Within ML-r²SCAN+rVV10 shifted to the HSE06 gap, C₁₀H₂₀O₂Si in #2 is found to have an Abbe number (ν_d) of 60.5.
Within ML-r²SCAN shifted to the HSE06 gap, GaMgCsF₆ in #74 is found to have an Abbe number (ν_d) of 104.
KClF₆ in #215 was studied in ML-r²SCAN shifted to the HSE06 gap, where its Abbe number (ν_d) equals 17.6.
Within ML-r²SCAN with independent particles and HSE06's gap, GaCa₂SbO₆ in #14 is found to have an Abbe number (ν_d) of 38.6.
Within ML-r²SCAN+rVV10 shifted to the HSE06 gap, Ce₂YRb₃S₆ in #12 is found to have an Abbe number (ν_d) of 24.8.
BiCs₂Te₂I in #164 was studied in ML-r²SCAN+rVV10 shifted to the HSE06 gap, where its Abbe number (ν_d) equals 5.02.
C14H9ClN4O2 in P21 was studied in ML-r²SCAN+rVV10 shifted to the HSE06 gap, where its Abbe number (ν_d) equals 12.5.
TeH₁₄C₈SeO₁₀ in #29 was studied in ML-r²SCAN+rVV10 shifted to the HSE06 gap, where its Abbe number (ν_d) equals 28.4.
Within ML-r²SCAN+U shifted to the HSE06 gap, NiY₂BaO₅ in #71 is found to have an Abbe number (ν_d) of 35.1.
Sb2Br3ClF10 in P-1 was studied in ML-r²SCAN+rVV10 shifted to the HSE06 gap, where its Abbe number (ν_d) equals 14.1.
Pb₂RbIO₆ in #14 was studied in ML-r²SCAN shifted to the HSE06 gap with spin–orbit coupling, where its Abbe number (ν_d) equals 20.7.
Al7VO16 in Cm was studied in ML-r²SCAN+U shifted to the HSE06 gap, where its Abbe number (ν_d) equals 38.7.
Zn₃SeS₂ in #9 was studied in ML-r²SCAN shifted to the HSE06 gap, where its Abbe number (ν_d) equals 15.5.
C₁₃H₁₀IN₃Se in #2 was studied in ML-r²SCAN+rVV10 shifted to the HSE06 gap, where its Abbe number (ν_d) equals 10.9.
Within ML-r²SCAN+U shifted to the HSE06 gap, AgMn₂P₂O₈ in #129 is found to have an Abbe number (ν_d) of 13.8.
Within ML-r²SCAN shifted to the HSE06 gap, SnBaLi₂F₈ in #82 is found to have an Abbe number (ν_d) of 89.